Crystal; Theory; Remark; Separation work [J/m^2]
Pt (111) deposited on Ti-terminated Ti5Si3 (10−11); ML-r2SCAN+rVV10; this method failed a lab check; 5.29
Sr(111) on NaCl(110) (rock salt structure); ML-r2SCAN+rVV10; this method failed a lab check; 0.42
W(110) on In2O3(11−20) (corundum structure); ML-r2SCAN+rVV10; this method failed a lab check; 3.25
Ni (111) deposited on Sc2Si2O7 (110); ML-r2SCAN+rVV10; this method failed a lab check; 1.06
Ca(111) on LiF(001) (rock salt structure); ML-r2SCAN+rVV10; this method failed a lab check; 0.19
Bi (0001) deposited on RuB2 (110); ML-r2SCAN+rVV10; this method failed a lab check; 1.12
Ir (001) deposited on MoB (110); ML-r2SCAN+rVV10; this method failed a lab check; 5.06
NiAl (110) deposited on Si-terminated Mo3Si (110); ML-r2SCAN+rVV10; this method failed a lab check; 3.15
Co (0001) deposited on KTaO3 (110); ML-r2SCAN+rVV10; this method failed a lab check; 1.15
Os (0001) deposited on Sc2O3 (110); ML-r2SCAN+rVV10; this method failed a lab check; 1.53
Rh (111) deposited on Li3PO4 (110); ML-r2SCAN+rVV10; this method failed a lab check; 0.68
Rh (001) deposited on Mo-terminated Mo3Si (001); ML-r2SCAN+rVV10; this method failed a lab check; 5.07